Estimates from a network trained on simulations for real and hypothetical materials:

Formula & Space group & Case & Method & Remark & Result \\
\hline
amorphous gallium-iron-phosphorus (52 at.% Ga, 22 at.% Fe and 26 at.% P) & - & - & ML-r²SCAN & a learned potential made the glass; the modulus is about 15% above a fully relaxed glass's & Young's modulus 96 GPa \\
Ba2Zn(PO4)2 & #164 & - & ML-r2SCANh & - & electronic permittivity 2.91 \\
Nb3Sn4 & #12 & - & ML-GGA-PBEsol & - & phonon-limited resistivity at 300 K 96 μΩ cm \\
cubic GaAs(110)/orthorhombic CsS(101) heterointerface, coincidence cell 2 & - & - & ML-r2SCAN+rVV10 with HSE06 band edges & - & valence offset (film less substrate) 0.37 eV \\
film of tetragonal Ta2Ni(211) on monoclinic Ga2O3(100) & - & - & ML-r2SCAN+rVV10 & this method failed a lab check & work of separation 2.21 J/m² \\
CaCo6Ge2(221) & #123 & - & ML-r²SCAN & - & surface energy 1.54 J/m² \\
interface between Re and AlGaN2(0001) & - & - & ML-r²SCAN & - & interface energy 2.23 J/m² \\
Si3Mo15N16 & #66 & - & ML-HSE & - & estimated band gap 0.00 eV \\
Li2LaIrH8 & Cc & - & ML-r²SCAN & - & shear modulus 29.0 GPa \\
LaInO3–BiInO3 heterointerface grown on SrZr0.75Sn0.25O3(001) & - & - & an ML model of a dielectric-dependent hybrid+SOC & this method failed a lab check & hole barrier from the first layer into the second -0.66 eV \\
Th2OsGa & #225 & - & ML-r²SCAN & - & formation energy -0.34 eV per atom \\
SrTiO3–LaAl0.25Sc0.75O3 heterointerface grown on KTaO3(001) & - & - & an ML model of a dielectric-dependent hybrid+SOC & this method failed a lab check & electron barrier from the first layer into the second 2.66 eV \\
Ni2As3P2Ir3O15 & #44 & - & ML-r²SCAN & - & formation energy -1.39 eV per atom \\
LiSr2IO6 & #1 & - & ML-HSE & - & estimated band gap 4.57 eV \\
Ag (silver) & #194 & silicon dissolved at low concentration & ML-r²SCAN & - & heat of solution from its element 0.79 eV \\
Ba4Sr4SnGeS10(10-1) & #2 & - & ML-r2SCAN+rVV10 & - & ionization energy 3.73 eV \\
amorphous 78SnO$_2$–22HfO$_2$ (mol%) & - & - & ML-r²SCAN & a learned potential made the glass & static dielectric constant 15.4 \\
BaAlSiH & Fmmm & - & ML-HSE & - & estimated band gap 0.61 eV \\
Cmcm NiB(010) on R-3m CuGaO2(01-12) & - & - & ML-r2SCAN+rVV10 with HSE06 band edges & this method failed a lab check & electron barrier 1.17 eV \\
Al0.25Ga0.75As–In0.5625Ga0.4375Sb heterointerface grown on Hg0.625Zn0.375Te(001) & - & - & ML-HSE06+SOC & this method failed a lab check & electron barrier from the first layer into the second 0.46 eV \\
Na3In3Ga2O11(1-10) & #1 & from the bulk band edges & ML-HSE & - & ionization energy 6.26 eV \\
MgVRh6 & P4/mmm & - & ML-r²SCAN & - & plasma frequency 5.10 eV \\
Y2Pt3P(102) & #69 & - & ML-r²SCAN & - & work function 3.91 eV \\
PbTi2O6 & #12 & hydrogen interstitial (H_i) & ML-r2SCAN with HSE06 band edges & further charges may be stable & transition level above valence band (+1/0) 2.19 eV \\
BiNbO4 (bismuth niobate) & #141 & neutral bismuth vacancy (VBi), in the bismuth-rich limit & ML-r²SCAN & - & formation energy 7.27 eV \\
interface between Mg2Au and diamond(001) & - & - & ML-r²SCAN & - & interface energy 4.17 J/m² \\
Np2MoCl7O5 & Amm2 & - & ML-r²SCAN & - & mean linear thermal expansion at 300 K 18.0 ppm/K \\
β-Al1.25In0.25Ga0.5O3–β-Al0.75Ga1.25O3 heterointerface grown on β-Al0.5Ga1.5O3(001) & - & - & an ML model of a dielectric-dependent hybrid+SOC & this method failed a lab check & electron barrier from the first layer into the second 0.00 eV \\
ZnNd2S4 & #82 & sulfur-on-zinc antisite defect (SZn) & ML-HSE & further charges may be stable; 4f levels left out & transition level above valence band (+1/0) 0.68 eV \\
trigonal MgI2(0001)/trigonal Si3N4(10-10) heterointerface & - & - & ML-r2SCAN+rVV10 with HSE06 band edges & - & valence offset (film less substrate) -0.69 eV \\
glassy arsenic-antimony-selenium (8 at.% As, 27 at.% Sb and 65 at.% Se) & - & - & ML-r2SCAN+rVV10 & a learned potential made the glass & density 4.99 g/cm³ \\
interface between AuAl2 and GaN(0001) & - & - & ML-r²SCAN & - & interface energy 0.76 J/m² \\